Estimated by a model fitted to DFT

estimated r2SCAN+rVV10 run on hexagonal YSi₂(112̄0)/NbRh₃(110) finished: work of separation = 4.48 J/m²
estimated r2SCAN+rVV10 run on F-43m TiPtSn(110) on Fm-3m Cs2GeF6(111) finished: work of separation = 0.46 J/m²
estimated r2SCAN+rVV10 run on Cu(111) in contact with NiSi(210) (MnP structure) (remark: this method has passed no lab check, and failed one on pairs that react) finished: work of separation = 3.12 J/m²
estimated r2SCAN+rVV10 run on Pm-3m ThTe(111) on I4/mcm CuAl2(110) finished: work of separation = 2.18 J/m²
estimated r2SCAN+rVV10 run on Pt₂B(0001)/Ti₆O(0001) finished: work of separation = 5.92 J/m²
estimated r2SCAN+rVV10 run on Ta₂C(101̄0)/Ni₃C(112̄3) finished: work of separation = 5.89 J/m²
estimated r2SCAN+rVV10 run on R-3m RbSmO2(10-14) on P63/mmc CaIn2P2(0001) finished: work of separation = 0.87 J/m²
estimated r2SCAN+rVV10 run on Ru(101̄1)/Ni₃B(011) finished: work of separation = 4.82 J/m²